# Machine-learning estimates for known or invented materials (not simulated directly)

ML-r2SCAN with HSE06's shift run on a-As–Sb–Se (9 at.% As, 72 at.% Sb and 19 at.% Se) (remark: a learned potential made the glass; this method failed a lab check) finished: estimated optical band gap Eg from the Tauc plot = 0.27 eV